{"compound": "La₂W₂O₇", "space_group": "I4₁/a, no. 88", "method": "ML-r2SCAN+U", "in-plane (ab) electron effective mass [m_e]": 1.8}
{"compound": "ScSiSbO₆", "space_group": "P-31c, no. 163", "method": "ML-r2SCAN meta-GGA", "in-plane (ab) electron effective mass [m_e]": 1.3}
{"compound": "AcYMoO6", "space_group": "P312", "method": "ML-r2SCAN meta-GGA", "in-plane (ab) electron effective mass [m_e]": 2.8}
{"compound": "RaTcO₃", "space_group": "P6₃/mmc, no. 194", "method": "ML-r2SCAN meta-GGA", "in-plane (ab) electron effective mass [m_e]": 2.2}
{"compound": "Ag₂FeGaS₄", "space_group": "I-42m, no. 121", "method": "ML-r2SCAN meta-GGA", "in-plane (ab) electron effective mass [m_e]": 4}
{"compound": "Ca2Hf7O16", "space_group": "P4bm", "method": "ML-r2SCAN meta-GGA", "in-plane (ab) electron effective mass [m_e]": 1.3}
{"compound": "Cs2KIn3F12", "space_group": "P-3", "method": "ML-r2SCAN meta-GGA", "in-plane (ab) electron effective mass [m_e]": 0.6}
{"compound": "AgMgAuF₆", "space_group": "P-31c, no. 163", "method": "ML-r2SCAN+U", "in-plane (ab) electron effective mass [m_e]": 7}
{"compound": "SrCuF₄", "space_group": "I4/mcm, no. 140", "method": "ML-r2SCAN meta-GGA", "in-plane (ab) electron effective mass [m_e]": 35}
{"compound": "CdPtCl₆", "space_group": "P-31c, no. 163", "method": "ML-r2SCAN+U+rVV10", "in-plane (ab) electron effective mass [m_e]": 6}
{"compound": "RbLiTeF₆", "space_group": "P3, no. 143", "method": "ML-r2SCAN meta-GGA", "in-plane (ab) electron effective mass [m_e]": 2.1}
{"compound": "Sr4P2O", "space_group": "P3", "method": "ML-r2SCAN+rVV10", "in-plane (ab) electron effective mass [m_e]": 0.4}
{"compound": "Sr2Ca2P2O", "space_group": "I4/mmm", "method": "ML-r2SCAN meta-GGA", "in-plane (ab) electron effective mass [m_e]": 0.22}
{"compound": "Zr₂Pd₂InBi", "space_group": "I-42d, no. 122", "method": "ML-r2SCAN meta-GGA", "in-plane (ab) electron effective mass [m_e]": 0.6}
{"compound": "Ag₂La₂ZrO₆", "space_group": "P-31m, no. 162", "method": "ML-r2SCAN meta-GGA", "in-plane (ab) electron effective mass [m_e]": 0.7}
{"compound": "FrVFe₂Cl₁₀", "space_group": "P-3, no. 147", "method": "ML-r2SCAN+U+rVV10", "in-plane (ab) electron effective mass [m_e]": 14}